Estimates, from a fitted model

IIRC the ML-estimated incompressibility of tetragonal GdFeAsO0.94F0.06 [P4/nmm, no. 129] is around 69 GPa.